Estimated by a model fitted to DFT

At the ML-HSE06 level, the nearest-neighbour pair of substitutional As on the In site and C occupying one In site in c-In2O3 (remark: shallow levels aren't counted) shows a ε(+3/+1) above the valence band maximum of 1.93 eV.
At the ML-estimated HSE06 level, the S_O-Cu_i complex in MgO (Fm-3m) shows an energy released by the reaction S_O(+1) + Cu_i(+2) → S_O–Cu_i(+3) of 0.22 eV.
According to surrogate HSE06, a complex of Si substituting for N and Sr in place of one Ga atom in wurtzite GaN (P63mc) (remark: shallow levels aren't counted) has a ε(+4/+2) − E_V of 0.98 eV.
According to ML-HSE06, Mo occupying one W site with one Ga atom in place of a host W atom as its nearest neighbour in 2H-WS2 (P63/mmc) has a binding energy (positive if they attract) (between neutral defects) of -0.07 eV.
At the estimated HSE06 level, a Cd atom occupying a Ca site next to interstitial F in fluorite CaF2 shows a neutral-state association energy of 0.3 eV.
At the ML-estimated HSE06 level, S on interstitial sites in the 0 charge state in bixbyite Sc2O3 shows a rate-limiting migration barrier of 1.46 eV.
At the ML-estimated HSE06 hybrid DFT level, a carbon atom occupying an oxygen lattice site neighboring vanadium at an interstitial site in cuprous oxide (Pn-3m) shows a binding energy (positive if they attract) (C_O(-1) + vanadium_i(+1) → C_O–vanadium_i(0)) of 2.42 eV.
According to estimated HSE06, the Zn_Al-V_O pair in θ-Al2O3 (remark: shallow levels aren't counted) has a ε(+1/-1) referenced to the valence band edge of 3.64 eV.